Properties predicted by machine learning for materials that may not exist (not calculations).

ML-DFT (r2SCAN) predicts that a-Hf–Mo–B–P (34 at.% Hf, 11 at.% Mo, 12 at.% B and 43 at.% P) (remark: a learned potential made the glass) has a density of 8.91 g/cm³.
ML-DFT (r2SCAN) gives amorphous SiO$_{2}$/HfO$_{2}$ with a mixed-oxide dipole layer (50% Ge, 50% Yb, 10.9×10¹⁴ cations/cm²) (remark: a learned potential made the glass; this method failed a lab check; the HfO2 is largely crystalline) a threshold shift of -0.124 V.
ML-DFT (r2SCAN) gives Tm8AlSn2Pb6Au3 [P-6m2] (remark: 4f levels left out) an estimated band gap of 0.00 eV.
ML-r2SCAN+rVV10 with HSE06 band edges predicts that the interface between TiN(001) and YPO$_{4}$(100) has an electron barrier of 2.50 eV.